Surrogate-model predictions (not calculations).

When an Ag2FeNb2Ho2Ge2(110) slab (P2/m, no. 10) is calculated with ML-RPBE, the adsorption energy of N by RPBE is -1.68 eV. We ran ML-r²SCAN on Nb2O5-Ta2O5 glass (molar ratio 58:42) (remark: a learned potential made the glass) and found that its static dielectric constant is 21.9. We ran ML-r²SCAN on Si4B8S3O9 (I4/mmm, no. 139) (absolute temperature 300 K) and found that its isotopically pure lattice thermal conductivity is 10.4 W/(m K). We ran ML-r²SCAN on non-crystalline Fe65B22C9Cr4 (remark: a learned potential made the glass) and found that its density is 7.09 g/cm³. We ran ML-r²SCAN on a GaMoHo2(111) slab (Fm-3m, no. 225) and found that its work function is 3.20 eV. When an O vacancy in apatite-type Ba10P6O24S is calculated with ML-HSE06 (remark: further charges may be stable), the transition level above valence band (+1/0) is 1.77 eV. We ran ML-r²SCAN on Ru3La12Sr9O31 (P63/mmc, no. 194) and found that its electron effective mass is 7.8 electron masses. When Si0.54B0.42Al0.04O0.71N0.71 glass is calculated with ML-r²SCAN (remark: a learned potential made the glass), the static dielectric constant is 5.35.